Pr2TiN3 (C2/c) by ML-DFT-r2SCAN => position of the reflectivity dip 605 nm
BaSrUAlO6 (I4/mmm) by ML-r²SCAN+U shifted to the HSE06 gap => photovoltaic efficiency limit of a 0.5 μm film from direct optical transitions 0.0 %